| Formula | Symmetry | Functional | ΔH_f (incl. SOC) [eV per atom] |
|---|---|---|---|
| NiAu5Ga4 | C2/m | ML-r2SCAN meta-GGA | -0.16 |